# Output of a DFT surrogate for known or invented materials (not simulated directly)

| formula | functional | remark | density ρ [g/cc] |
|---|---|---|---|
| amorphous Zr87Bi13 oxynitride with 8% N | ML-r2SCAN+rVV10 | a learned potential made the glass | 5.97 |
| S0.48Ge0.43Sn0.09 glass | ML-r2SCAN+rVV10 | a learned potential made the glass | 3.98 |
| glassy Zr0.66Sn0.17Ti0.14W0.03 | ML-DFT-r2SCAN | a learned potential made the glass | 6.71 |
| As0.59Se0.27Al0.14 glass | ML-r2SCAN+rVV10 | a learned potential made the glass | 4.43 |
| Ti0.8La0.2O1.9 glass | ML-r2SCAN+rVV10 | a learned potential made the glass | 4.54 |
| amorphous Ge51Sn49 oxide | ML-r2SCAN+rVV10 | a learned potential made the glass | 5.28 |
| Y0.54Zr0.23La0.23O1.62 glass | ML-r2SCAN+rVV10 | a learned potential made the glass | 5.47 |
| Zr0.52Al0.32Ga0.11La0.05O1.76 glass | ML-r2SCAN+rVV10 | a learned potential made the glass | 4.89 |
| amorphous Fe67B21Ti12 | ML-DFT-r2SCAN | a learned potential made the glass | 6.87 |
| amorphous Ni60Bi26Nb14 oxide | ML-r2SCAN+rVV10 | a learned potential made the glass | 6.80 |
| As0.66Se0.18Si0.16 glass | ML-r2SCAN+rVV10 | a learned potential made the glass | 4.17 |
| Al0.41Si0.26B0.17P0.16O1.79 glass | ML-r2SCAN+rVV10 | a learned potential made the glass | 2.41 |
| amorphous Si52B28Ta20 oxide | ML-r2SCAN+rVV10 | a learned potential made the glass | 3.30 |
| Se0.65Sb0.27As0.08 glass | ML-r2SCAN+rVV10 | a learned potential made the glass | 5.00 |
| amorphous Ge5Se85Sb10 | ML-r2SCAN+rVV10 | a learned potential made the glass | 4.47 |
| Hf0.45Nb0.43Lu0.12O2.16 glass | ML-r2SCAN+rVV10 | a learned potential made the glass | 7.06 |
| amorphous Hf62Zr22Ta9La7 oxide | ML-r2SCAN+rVV10 | a learned potential made the glass | 8.27 |
| amorphous Sb38Si28Sn21Zn13 oxide | ML-r2SCAN+rVV10 | a learned potential made the glass | 4.93 |
| In0.49Ga0.39W0.12O1.68 glass | ML-r2SCAN+rVV10 | a learned potential made the glass | 6.35 |
| La0.5Nb0.26Hf0.24O1.88 glass | ML-r2SCAN+rVV10 | a learned potential made the glass | 6.54 |
| glassy Co0.74B0.17W0.09 | ML-DFT-r2SCAN | a learned potential made the glass | 9.97 |
| amorphous Ge7Ga58Se35 | ML-r2SCAN+rVV10 | a learned potential made the glass | 5.07 |
| Te0.58As0.19Sb0.14Ge0.09 glass | ML-r2SCAN+rVV10 | a learned potential made the glass | 5.54 |
| amorphous Si81Pt13N6 oxynitride with 65% N | ML-r2SCAN+rVV10 | a learned potential made the glass | 3.77 |